# A fitted model's guesses for materials that may not exist (not simulated directly)

## interface of AlAsSb (Sb fraction 0.875) with Zn₀.₅₆₂₅Mg₀.₄₃₇₅Se₀.₈₁₂₅Te₀.₁₈₇₅, (001) orientation, at the in-plane lattice constant of ZnTe
ML-HSE06 with spin–orbit coupling results
remark: this method failed a lab check
valence band offset (AlAs₀.₁₂₅Sb₀.₈₇₅ relative to Zn₀.₅₆₂₅Mg₀.₄₃₇₅Se₀.₈₁₂₅Te₀.₁₈₇₅): 1.16 eV

## interface of In₀.₅₆₂₅Ga₀.₄₃₇₅As₀.₁₈₇₅Sb₀.₈₁₂₅ with MgS₀.₁₂₅Se₀.₇₅Te₀.₁₂₅, (001) orientation, at the in-plane lattice constant of GaSb
ML-HSE06 with spin–orbit coupling results
remark: this method failed a lab check
conduction band offset (MgS₀.₁₂₅Se₀.₇₅Te₀.₁₂₅ relative to In₀.₅₆₂₅Ga₀.₄₃₇₅As₀.₁₈₇₅Sb₀.₈₁₂₅): 0.74 eV

## FeTaGe [Pnma]
ML-r2SCAN meta-GGA results
remark: without LO-TO splitting
highest Γ-point phonon frequency: 306 cm-1

## In₂Al₁₂Lu₄O₂₇ [P3̄c1], temperature: 300
ML-r2SCAN meta-GGA results
isotropic average of the lattice thermal conductivity tensor at 300 K without isotopic disorder (phonon Boltzmann equation, r2SCAN meta-GGA): 6.9 W/mK

## amorphous lanthanum gallium oxide (Ga/(La+Ga) = 0.22)
ML-r2SCAN+rVV10 results
remark: a learned potential made the glass
E: 80 GPa

## Sr₄Sb₂S [I4̄2d], at 300 K
ML-r2SCAN+rVV10 results
k_L (no isotope scattering): 1.20 W/mK

## CrCa₄SiTe₄O [C2/m]
ML-r2SCAN meta-GGA results
remark: without LO-TO splitting
highest Γ-point phonon frequency: 569 cm-1

## CdP₄ (cadmium tetraphosphide) [P2₁/c], germanium substitutional on phosphorus (Ge_P), in the growth that favours it most
ML-r2SCAN with HSE06 band edges results
remark: further charges may be stable
midgap formation energy: 0.19 eV

## amorphous Ge19Ga14Te58Si9
ML-r2SCAN+D3 results
remark: a learned potential made the glass
predicted band gap E_g excluding band-tail states: 1.11 eV

## InTi3Mo2 [P63/mmc], (10-10) surface
ML-r2SCAN meta-GGA results
γ_surf: 2.02 J m-2

## Sn₂Ca₅As₆ [Pbam], lithium substitutional on calcium (Li_Ca), in the growth that favours it most
ML-r2SCAN+rVV10 with HSE06 band edges results
remark: further charges may be stable
midgap formation energy: 0.29 eV

## Hf₀.₅Ba₀.₅O₁.₀₉N₀.₂₇ gate dielectric on 4H-SiC
ML-r2SCAN with hybrid band edges results
remark: a learned potential made the glass; this method failed a lab check
conduction band offset (CBO, Hf₀.₅Ba₀.₅O₁.₀₉N₀.₂₇ relative to 4H-SiC): 0.26 eV

## AgHfB [P6̄m2]
ML-r2SCAN meta-GGA results
bulk modulus B: 159 GPa

## SnPO₃H [Aem2]
ML-r2SCAN and r2SCAN+rVV10 results
ε_inf: 3.47

## CaCrTeO6 [Cc]
ML-r2SCAN+U+rVV10 results
electron effective mass m*: 23.7 m_e

## ReRb₂F₆(101̄0) surface [P3̄m1], from the bulk band edges
ML-HSE06 hybrid DFT results
ionisation energy: 5.33 eV